Surrogate-model predictions

Crystal, Method, Remark, Result
cubic TmAu(100)/cubic SmRh(100) stack, estimated r2SCAN+rVV10, -, work per unit area to separate the interface into two free surfaces 4.16 J/m²
Y(0001) on HfGeO4(001) (scheelite structure), estimated r2SCAN+rVV10, this method failed a lab check: a work of adhesion's change between two substrates, reversible work per unit area to separate the interface into two free surfaces 3.65 J/m²
CuPd(110) on a berlinite-type gallium phosphate (01−12) substrate, estimated r2SCAN+rVV10, this method failed a lab check: a work of adhesion's change between two substrates, reversible work per unit area to separate the interface into two free surfaces 0.83 J/m²
hexagonal cadmium(0001)/orthorhombic LaRh(010) stack, estimated r2SCAN+rVV10, -, work per unit area to separate the interface into two free surfaces 1.5 J/m²